Machine-learning estimates (not simulated directly).

Sc3In3Pd2PtAu3 (Pmc21); ML-r2SCAN; E_form -0.8 eV per atom
Al₂O₃/WTi interface; ML-r2SCAN (remark: a learned potential made the glass; this method failed a lab check); effective work function 3.8 eV
RbCuNpSe3 (Cmcm); ML-HSE06 with spin-orbit coupling where it matters, over all directions; average electron effective mass 3 m₀
InₓGa₁₋ₓAs (x = 0.5)/InAs₁₋ₓPₓ (x = 0.3125) interface, coherently strained to (001)-oriented InAs₀.₅P₀.₅; ML-HSE06+SOC (remark: this method failed a lab check); E_v(In₀.₅Ga₀.₅As) - E_v(InAs₀.₆₈₇₅P₀.₃₁₂₅) 0.2 eV
amorphous As72Sc28 oxynitride with 37% N; ML-r2SCAN (remark: a learned potential made the glass); predicted electronic gap counting tail states 2.6 eV
MgO-Al₂O₃-TiO₂ glass (24.2 mol% Al₂O₃ and 6.2 mol% TiO₂, balance MgO); an ML model of a learned potential; mass density 3.0 g/cm3
In (I41/amd), dilute Ir solute; ML-r2SCAN; solution enthalpy referenced to the pure solute element 0.6 eV
Y₆Zr₄GeN₉ (No. 139); ML-r2SCAN; electrical resistivity at 300 K 38 micro-ohm cm
YGe₂₃Mo₂N₃₅ (No. 8); ML-r2SCAN; high-frequency dielectric constant ε_∞ (r2SCAN) 6.1
Ga (No. 227), dilute Ni impurity; ML-r2SCAN; solution enthalpy referenced to the pure solute element -0.1 eV
Xe(100) [Fm3̄m] deposited on KNdTe₂(101̄4) [R3̄m]; ML-r²SCAN+rVV10 with HSE06 band edges (remark: 4f levels left out); E_v(Xe) - E_v(KNdTe₂) -3.7 eV
BiAlCrF6 (C2); ML-r²SCAN+U; G 18 GPa
Cs₂SiAs₂ (No. 72); ML-r2SCAN; high-frequency dielectric constant ε_∞ (r2SCAN) 5.5
BaCdSiS₄ (No. 40), K replacing Ba (K_Ba), in the growth that favours it most; ML-r²SCAN+rVV10 with HSE06 band edges (remark: further charges may be stable); formation energy ΔE_f with the Fermi level at the center of the bandgap -0.2 eV
MoB2S4 (P-3m1), temperature: 300; ML-r²SCAN+rVV10; isotopically pure average lattice thermal conductivity at 300 K (r2SCAN, BTE) 120 W m-1 K-1
SiGe(001)/VPd₃ interface; ML-r²SCAN with HSE06 band edges (remark: this method failed a lab check); electron barrier height 0.8 eV
MgF₂(100) [P4₂/mnm] deposited on CdTe(100) [F4̄3m]; ML-r²SCAN+rVV10 with HSE06 band edges; E_v(MgF₂) - E_v(CdTe) -6.1 eV
(021) SrMg₂TeO₆ surface (No. 12); ML-r2SCAN; valence band maximum below the vacuum level 5.8 eV
Te₅₅Ge₃₁S₁₄ glass; ML-r²SCAN+D3 (remark: a learned potential made the glass); ΔE_f 0.0 eV per atom
a-Si₀.₁As₀.₂₆Sb₀.₁₁S₀.₅₃; ML-r²SCAN+D3 (remark: a learned potential made the glass); ΔE_f -0.3 eV per atom
Bi₃AsS₆ (No. 11); ML-r2SCAN; predicted E_g 1.0 eV
scandium gallium germanide ScGa₂Ge (No. 123); ML-r2SCAN; predicted E_g 0.0 eV
Zr₁₄InCu₇Pd₂Au₈ (No. 157); ML-r2SCAN; plasma frequency 2.1 eV
MgAl₂ intermetallic (No. 194); ML-r2SCAN; G 29 GPa